Machine-learning estimates, not calculations

{"compound": "β-Ga2O3", "space_group": "No. 12", "system": "aluminum–nitrogen defect pair (Al_Ga–N_O)", "method": "ML-hybrid DFT (HSE06)", "remark": "shallow levels aren't counted", "charge-state transition level (+1/0) referenced to the VBM [eV]": 1.67}
{"compound": "TiO2", "space_group": "I41/amd", "system": "Ni migration by the interstitial mechanism, anatase, charge +4", "method": "ML-predicted hybrid DFT (HSE06)", "migration barrier [eV]": 1.37}
{"compound": "3C-SiC", "space_group": "No. 216", "system": "iron–hydrogen defect pair (Fe_Si–H_i)", "method": "ML-predicted hybrid DFT (HSE06)", "remark": "shallow levels aren't counted", "charge-state transition level (+1/-1) referenced to the VBM [eV]": 1.81}
{"compound": "sapphire (Al2O3)", "system": "copper–copper defect pair (Cu_i–Cu_i)", "method": "ML-estimated hybrid DFT (HSE06)", "pair binding energy (isolated defects minus complex) for neutral defects [eV]": 2.69}
{"compound": "ferroelectric orthorhombic HfO2", "system": "selenium–zirconium defect pair (Se_O–Zr_Hf)", "method": "ML-hybrid DFT (HSE06)", "remark": "shallow levels aren't counted", "charge-state transition level (+6/+4) referenced to the VBM [eV]": 0.62}
{"compound": "tetragonal GeO2", "system": "fluorine–tellurium defect pair (F_O–Te_O)", "method": "ML-hybrid DFT (HSE06)", "pair binding energy (isolated defects minus complex) for Fermi energy at mid-gap [eV]": 0.42}
{"compound": "wurtzite AlN", "space_group": "No. 186", "system": "lithium–manganese defect pair (Li_Al–Mn_i)", "method": "ML-hybrid DFT (HSE06)", "pair binding energy (isolated defects minus complex) for neutral defects [eV]": 5.91}
{"compound": "ZrO2", "space_group": "No. 137", "system": "Sn_i migration, tetragonal, 2+ charge state", "method": "ML-estimated DFT (r2SCAN)", "migration barrier [eV]": 1.97}
{"compound": "low quartz (SiO2)", "system": "arsenic–tellurium defect pair (As_Si–Te_O)", "method": "surrogate hybrid DFT (HSE06)", "pair binding energy (isolated defects minus complex) for neutral defects [eV]": 1.45}
{"compound": "wurtzite GaN", "space_group": "P63mc", "system": "B on Ga's site next to interstitial Na", "method": "ML-estimated hybrid DFT (HSE06)", "pair binding energy (isolated defects minus complex) for B_Ga^× + Na_i^• -> (B_Ga-Na_i)^• [eV]": 0.26}
{"compound": "ordered Hf0.5Zr0.5O2", "space_group": "No. 7", "system": "boron–sodium defect pair (B_Zr–Na_i), long-range-ordered alloy", "method": "ML-predicted hybrid DFT (HSE06)", "pair binding energy (isolated defects minus complex) for B_Zr′′′ + Na_i^• -> (B_Zr-Na_i)′′ [eV]": 1.73}
{"compound": "β-Si3N4", "system": "arsenic–oxygen defect pair (As_N–O_N)", "method": "estimated hybrid DFT (HSE06)", "remark": "shallow levels aren't counted", "charge-state transition level (-1/-3) under the CBM [eV]": 0.72}